Ni3Cu2Zn2 (space group #12) | ML-DFT-r2SCAN | ħω_p 5.37 eV
solid solution of barium in titanium at a temperature of 550 K | ML-DFT-r2SCAN | intergranular segregation free energy -0.62 eV
TiW2Ru5B2 (space group #127) | ML-DFT-r2SCAN | predicted band gap 0.00 eV
LiGa (110) [Fd-3m] deposited on La2O3 (0001) [P-3m1] | ML-r2SCAN+rVV10 with HSE06 band edges (remark: this method failed a lab check) | n-SBH 1.86 eV
Y4Ni3Zn (space group #123), (110) surface plane | ML-r2SCAN+rVV10 | E_surf 1.31 J m⁻²
CrZn3 (space group #139), Cr_Zn + Zn_Cr antisite pair, charge: 0 | ML-DFT-r2SCAN | antisite pair formation energy (nearby sites) 0.67 eV
CaMgSn2S4 (space group R-3m), (0001) surface | ML-r2SCAN+rVV10 | E_surf 0.36 J m⁻²
Li2HfAl4Te6Se3 (space group #32) | ML-r2SCAN, quasi-harmonic to first order | αV/3 at 300 K (r2SCAN) 9.8 10⁻⁶/K
Sr2Ag (space group Amm2) | ML-DFT-r2SCAN | ħω_p 3.05 eV
GaLu3N4 (space group #31), (110) surface plane, from the bulk band edges | ML-DFT-r2SCAN | ionization potential (IP) 3.59 eV
Ti5Sn3 deposited on β-Ga2O3 (001) | ML-DFT-r2SCAN | specific interface energy γi -2.28 J m⁻²
PbTiO3 (100) [P4mm]/Ca3BN3 (110) [P4/mmm] heterojunction | ML-r2SCAN+rVV10 with HSE06 band edges | VBO (film relative to the substrate) -1.78 eV
RaFCl (space group #62), (101) surface plane | ML-r2SCAN+rVV10 | E_surf 0.49 J m⁻²
MgSSe3 homobilayer | ML-r2SCAN+rVV10 (remark: this method failed a lab check) | ideal work of separation 0.262 J m⁻²
SrH2 (011) [Pnma]/Rb2P3 (111) [Fmmm] | ML-r2SCAN+rVV10 (remark: this method failed a lab check) | work of separation W_sep 0.47 J m⁻²
CdIn3AsTe4 (space group P1), (001) surface, from the bulk band edges | ML-r2SCAN+rVV10 | ionization potential (IP) 5.25 eV
monolayer antimonene on Cu(110) | ML-r2SCAN+rVV10 | rigid work of separation 1.31 J m⁻²
LaLu3O6 (space group #122) | ML-DFT-r2SCAN | E_f -3.76 eV/atom
RhTe2/1L-InSe junction | ML-r2SCAN+rVV10 | rigid work of separation 0.29 J m⁻²
MgCo4Si6 (space group #121), (110) surface plane | ML-DFT-r2SCAN | E_surf 1.65 J m⁻²
amorphous La-Zr-Al-O (cation ratio La:Zr:Al = 43:43:14) | ML-r2SCAN with HSE06's shift (remark: a learned potential made the glass; this method failed a lab check) | predicted Tauc gap 5.31 eV
Y2Pt3Al4Ge (space group #115) | ML-DFT-r2SCAN | B0 127 GPa
RbMgTiF6 (space group #74) | ML-DFT-HSE06 | optical permittivity ε_opt 2.03
Na15V5Te8O12 (space group #61), temperature: 300 | ML-DFT-r2SCAN | κL (avg., isotopically pure, 300 K, r2SCAN-BTE) 0.66 W m⁻¹ K⁻¹